Crystal	Symmetry	Case	Functional	Result
Sc3FeTe	P21/m, No. 11	-	ML-r²SCAN+rVV10	ρλ product along the best axis 24 ×10⁻¹⁶ Ω m²
CuHf2Al5	I4/mmm	-	ML-DFT-r2SCAN	lowest-energy plasmon 17 eV
Mo2Zn2Si	P-3m1, No. 164	-	ML-DFT-r2SCAN	cohesive energy of the solid 3.8 eV per atom
C11H18N2Sn	P-1, No. 2	-	ML-r²SCAN+rVV10 shifted to the HSE06 gap	Δn (long-wavelength limit) 0.20
Cs2PdAs2	Cmcm, No. 63	-	ML-r²SCAN+rVV10 and r²SCAN	m* (hole polaron) 2.3 m_e
C22H32CaN12O10	P-1	-	ML-DFT-HSE06	estimated min. direct gap 4.4 eV
SrLa2Ga8Ni3Pd	I4/mmm, No. 139	-	ML-DFT-r2SCAN	interband contribution to ε2 at 3 eV 12
Mg7Zr3Te2Pd2O	Imm2, No. 44	-	ML-DFT-r2SCAN	interband contribution to ε2 at 1.25 eV 23
Ba2(TaO3)(OH)3	P-62m, No. 189	-	ML-DFT-r2SCAN	κph,min 0.77 W m-1 K-1
PbSe (100)/cubic GeTe (110) interface, fit 2	-	-	ML-r²SCAN+rVV10 with HSE06 band edges	CBO (film − the substrate) -0.4 eV
Rb2ZrBr8	C2/m, No. 12	-	ML-r²SCAN+rVV10	estimated min. direct gap 2.3 eV
ZrFe4Au	F-43m, No. 216	-	ML-DFT-r2SCAN	ρ·λ 21 ×10⁻¹⁶ Ω m²
GaAs0.3125Sb0.6875/In0.6875Al0.3125As0.75Sb0.25 on AlAs0.25Sb0.75(001)	-	-	ML-HSE06 + SOC	estimated energy gap of the first layer 0.43 eV
CsLaMnOF9	P21/c, No. 14	-	ML-DFT-r2SCAN	formation enthalpy with spin-orbit coupling -3.0 eV per atom
NaInF4	I4/mcm, No. 140	-	ML-DFT-r2SCAN	electron effective mass in the ab plane 0.5 m_e
ZrAl2	P6/mmm	neutral Al vacancy, Al-rich	ML-DFT-r2SCAN	formation energy without structural relaxation 2.2 eV
Rb2ThI2Br4	I4/mmm, No. 139	-	ML-r²SCAN+rVV10 shifted to the HSE06 gap	E_onset (direct absorption, α = 1/μm) 4.8 eV
ordered In2GaGeSe0.5S3.5	P-1, No. 2	-	ML-r²SCAN+rVV10	estimated minimum direct band gap with spin-orbit coupling 1.3 eV
Ca2ZnBiSb	Cmc21, No. 36	-	ML-r²SCAN+rVV10	Poisson coefficient 0.24
PtInTaO6	P42nm	-	ML-r²SCAN + SOC	SOC-induced conduction-band spin splitting 0 meV
Ge2MnIn	Fm-3m, No. 225	-	ML-DFT-r2SCAN	volume 19 Å3/atom
NiRhLi2	P4mm, No. 99	-	ML-DFT-r2SCAN	electronic DOS at the Fermi energy 0.56 per eV per atom
BaSr4TaAgS8	Cm	-	ML-r²SCAN+rVV10	Debye temperature TD 259 K
Sr2Pt2Sn3	C2/m	-	ML-DFT-r2SCAN	maximum plasma energy ħω_p 4.5 eV